Machine-learning estimates, not calculations

Formula	Method	Remark	Work of separation [J/m²]
Au(001)/ZnO(11−20) stack	ML-r2SCAN+rVV10	this method failed a lab check: a work of adhesion's change between two substrates	1.14
tetragonal HgCdTe2(112) [zincblende (110)] on orthorhombic YBO3(100)	ML-r2SCAN+rVV10	-	0.79
tetragonal ZrSiS(001) on cubic CsH(110)	ML-r2SCAN+rVV10	this method failed a lab check: work of separation	0.32
tetragonal Ba2OTe(001) on tetragonal TlAlF4(001)	ML-r2SCAN+rVV10	-	0.34
R-3m As(0001) on Fm-3m BaO(100)	ML-r2SCAN+rVV10	this method failed a lab check: work of separation	0.35
cubic ScPt3(111) on fcc Ni(111)	ML-r2SCAN+rVV10	-	3.92
rhombohedral NaYS2(0001) on tetragonal Ba2ZnN2(110)	ML-r2SCAN+rVV10	-	0.61
orthorhombic Zn2SnO4(100) [spinel (110)] on cubic TbNiSb(110)	ML-r2SCAN+rVV10	-	2.62
cubic Ni3Ge(111) on trigonal V6C5(0001)	ML-r2SCAN+rVV10	-	4.92
cubic YH2(110) on hexagonal LiO(10-12)	ML-r2SCAN+rVV10	this method failed a lab check: work of separation	4.64
hexagonal SrAg5(0001) on cubic NiAl(110)	ML-r2SCAN+rVV10	-	2.2
cubic ZnS(110) on zinc-blende ZnTe(110)	ML-r2SCAN+rVV10	-	0.2